Ti₃C₂O [No. 71] by ML-r²SCAN => rigidity modulus 185 GPa
Hf₃Si₂ deposited on 3C-SiC(110) by ML-r²SCAN => interfacial energy 2.1 J m-2
amorphous Si84Y11Al5 oxide by ML-r²SCAN (remark: a learned potential made the glass) => static relative permittivity 5.0
Hg₀.₂₅Cd₀.₆₈₇₅Mg₀.₀₆₂₅Te/HgₓCd₁₋ₓTe (x = 0.1875) heterostructure on a (110) InSb substrate by ML-HSE06 + SOC (remark: this method failed a lab check) => valence band lineup (Hg₀.₂₅Cd₀.₆₈₇₅Mg₀.₀₆₂₅Te measured from Hg₀.₁₈₇₅Cd₀.₈₁₂₅Te) 0.0 eV
niobium(110)–Al₂SiO₅(101) interface by ML-r2SCAN+rVV10 (remark: this method failed a lab check) => interfacial work of separation 1.4 J m-2
AgIrCu [Imma] by ML-r²SCAN => heat of formation 0.1 eV atom⁻¹
glassy (Al₂O₃)₀.₂₂₇(PbO)₀.₃₃₁(HfO₂)₀.₂₃₃(TiO₂)₀.₂₀₉ by ML-r²SCAN (remark: a learned potential made the glass) => static relative permittivity 17
Ba2Sr3CaMg2Si4O16 [Pm] by ML-HSE06 => optical permittivity ε_opt 3.0